crystal	symmetry	system	method	remark	result
film of crystalline MoTi on Al₂O₃, interfacial oxygen 7 nm⁻²	-	-	ML-DFT-r2SCAN	a learned potential made the glass; this method failed a lab check	gate electrode EWF 4.19 eV
amorphous Si6S69Te25	-	-	ML-r²SCAN+rVV10	a learned potential made the glass	per-atom formation energy 0.01 eV atom⁻¹
HfPt3 on InP(001)	-	-	ML-DFT-r2SCAN	-	interfacial energy 1.02 J m⁻²
tetragonal SrAg₄Ga₂	No. 139	-	ML-r²SCAN+rVV10	-	bulk modulus B 78 GPa
amorphous Si47Ta30La23 oxide	-	-	an ML model of a learned potential	-	ρ_mass 4.88 g/cm³
α-In₂Se₃ monolayer (octahedral In down)/Y (10-10) interface	-	-	ML-r²SCAN+rVV10	-	unrelaxed work of adhesion 6.33 J m⁻²
Fe (110)/Ni₂B (112) (CuAl2 type) interface	-	-	ML-r²SCAN+rVV10	this method failed a lab check	interfacial work of separation 4.55 J m⁻²
orthorhombic Sr₂CaPd₃O₆	No. 69	neutral Pd vacancy defect (Vac(Pd)), Pd-rich	ML-DFT-r2SCAN	-	formation energy 1.69 eV
hexagonal CsBC₈ (11-21)	No. 189	-	ML-r²SCAN+rVV10	-	surface energy γ 1.16 J m⁻²
amorphous SiO2/HfO2 with an oxide layer of 50% Be and 50% Tm	-	-	ML-DFT-r2SCAN	a learned potential made the glass; this method failed a lab check; the HfO2 is largely crystalline	threshold-voltage change (ΔVTH) -0.133 V
CsTcO4	I41/a	Co on Tc's site	ML-r²SCAN+rVV10 with HSE06 band edges	further charges may be stable	acceptor ionization energy (0/-) 3.17 eV
monoclinic BaSr₂Au₂	No. 11	neutral Sr vacancy defect (Vac(Sr)), Sr-rich	ML-DFT-r2SCAN	-	formation energy 1.38 eV
monoclinic Sr₃Ca₃ZrSc₆O₁₇	No. 4	-	ML-DFT-HSE06	-	high-frequency dielectric constant 3.85
Hf3Zr on amorphous ZrO2	-	-	ML-DFT-r2SCAN	a learned potential made the glass; this method failed a lab check	gate electrode EWF 3.70 eV
monoclinic Sr₄Nb₂Ag₂GeO₁₄ (001)	No. 10	-	ML-DFT-r2SCAN	-	VBM depth below vacuum 5.78 eV
a-Fe₉₁Co₃B₃P₃	-	-	ML-DFT-r2SCAN	a learned potential made the glass	per-atom formation energy 0.08 eV atom⁻¹
Sc₀.₉Nd₀.₁O₁.₂₉N₀.₁₄ on a GaN substrate	-	-	ML-r²SCAN with hybrid band edges	a learned potential made the glass; this method failed a lab check; 4f levels left out	conduction-band offset ΔEc (Sc₀.₉Nd₀.₁O₁.₂₉N₀.₁₄ relative to GaN) 1.53 eV
tetragonal Ba₂CaPt₇As₂	No. 115	-	ML-DFT-r2SCAN	-	enthalpy of formation -0.81 eV atom⁻¹
cubic Zn₆CF₁₆	No. 217	-	ML-DFT-HSE06	-	estimated band-gap energy 6.64 eV
melt-quenched amorphous Al₀.₄₈Si₀.₃₃Y₀.₁₉O₀.₉₉₅N₀.₄₄₇	-	-	an ML model of a learned potential	-	ρ_mass 3.41 g/cm³
rhombohedral Cu₅Cr₃ZrAlO₁₀	No. 160	-	ML-r²SCAN+U	-	shear modulus μ 54 GPa
cubic MgNi₂O₃	No. 225	-	ML-DFT-HSE06	-	high-frequency dielectric constant 4.20
Au	Fm-3m	dilute V solute	ML-DFT-r2SCAN	-	heat of solution ΔH_sol from the pure element -0.27 eV
Zr8Te2S	C2/m	-	ML-DFT-r2SCAN	-	shear modulus μ 43.5 GPa